Estimated by a model fitted to DFT

compound	system	method	E_B (neutral) [eV]
4H-SiC	complex of substitutional tellurium on the carbon sublattice and a cobalt atom at an interstitial site	ML-estimated HSE06	0.62